Estimates from a network trained on simulations for real and hypothetical materials.

junction between In$_{0.8125}$Al$_{0.125}$Ga$_{0.0625}$As and In$_{0.25}$Al$_{0.75}$As$_{0.25}$Sb$_{0.75}$ on InAs(110) by ML-HSE06 + spin-orbit coupling (remark: this method failed a lab check) => barrier height for electrons going from In$_{0.8125}$Al$_{0.125}$Ga$_{0.0625}$As to In$_{0.25}$Al$_{0.75}$As$_{0.25}$Sb$_{0.75}$ 1.3 eV